Within ML-hybrid DFT (HSE06), In₅OsB₆O₁₈ (No. 20) is found to have an electronic permittivity of 3.68.
Within ML-DFT (r2SCAN), the tantalum boride Ta₃B₈ (No. 69) is found to have a plasma frequency of 6.33 eV.
Within ML-DFT (r2SCAN), the (10-17) surface of Li8Ti16B40H2Cl (R-3m) is found to have a work function of 3.98 eV.
Within ML-DFT (r2SCAN), the point defect Vac(O)⁰ in barium platinum tungsten oxide BaPtWO₆ (No. 149) (O-rich) is found to have a defect formation energy of 2.44 eV.